Surrogate-model predictions

compound & space group & system & method & remark & result \\
\hline
α-quartz SiO2 & - & Na substituting for Si next to a V_O vacancy & estimated HSE06 & shallow levels aren't counted & transition level above valence band (-1/-2) 5.07 eV \\
zinc-blende GaAs & F-43m & nearest-neighbour pair of one Ca atom in place of a host Ga atom and substitutional Ca on the Ga site & estimated HSE06 & shallow levels aren't counted & ε(0/-1) above the valence band maximum 0.08 eV \\
cubic BAs & F-43m & P_B-N_i pair & ML-estimated HSE06 & shallow levels aren't counted & thermodynamic 0/-1 level above the valence band 1.67 eV \\
θ-Al2O3 & C2/m & Be in place of one Al atom paired with a Mn_i interstitial & ML-predicted HSE06 & shallow levels aren't counted & transition level above valence band (+2/+1) 2.03 eV \\
Si2N2O & Cmc21 & N_i interstitial paired with a Ni_i interstitial & surrogate HSE06 & shallow levels aren't counted & ε(-2/-3) above the valence band maximum 5.2 eV \\
wurtzite GaN & P63mc & P on N's site next to Re on Ga's site & surrogate HSE06 & shallow levels aren't counted & thermodynamic +3/+2 level above the valence band 0.62 eV \\
monoclinic HfO2 & - & complex of Na in place of one Hf atom and Y substituting for Hf & ML-predicted HSE06 & shallow levels aren't counted & E(+1/0) − E_VBM 0.49 eV \\
cubic BN & - & nearest-neighbor pair of Si replacing a B atom and substitutional In on the B sublattice & ML-estimated HSE06 & shallow levels aren't counted & transition level above valence band (+1/-1) 5.26 eV \\